Machine-learning estimates for known or invented materials (not calculations)

| Formula | Space group | Case | Functional | Ionization potential [eV] |
|---|---|---|---|---|
| CuV$_2$(PO$_4$)$_3$ | P4$_1$ | (1 1 0) face, from the bulk band edges | ML-r²SCAN+U | 6.75 |
| LiAgF$_4$ | I4/mcm | (1 1 2) face, from the bulk band edges | ML-HSE06 | 10.66 |
| SbVO4 | Pbcn | (010) surface, from the bulk band edges | ML-r2SCAN | 7.30 |
| Ta$_7$O$_{16}$(BO$_3$) | Pm | (1 0 $\bar{2}$) face, from the bulk band edges | ML-r2SCAN | 8.01 |